Compound & Space group & Theory & Shear modulus [GPa] \\
\hline
cobalt ruthenium nitride (Co$_4$RuN$_3$) & C2/m, monoclinic & ML-r2SCAN meta-GGA & 90 \\
SrCaGa$_3$GePt$_2$Rh$_2$ & C2/c, monoclinic & ML-r2SCAN meta-GGA & 41.5 \\
WSO$_6$ & P2$_1$/c, monoclinic & ML-r2SCAN+U+rVV10 & 41.4 \\
WMo$_3$Te$_6$Se$_2$ & P$\bar{6}$m2, hexagonal & ML-r2SCAN+rVV10 & 31.5 \\
KAlO2 & R-3m & ML-r2SCAN+U & 89 \\
YMnO4 & P4332 & ML-r2SCAN meta-GGA & 42.3 \\
Ca-La-In compound CaLaIn & P6$_3$/mmc, hexagonal & ML-r2SCAN meta-GGA & 26.9 \\
C$_{10}$H$_4$Br$_4$N$_2$ & P$\bar{1}$, triclinic & ML-r2SCAN+rVV10 & 5.6 \\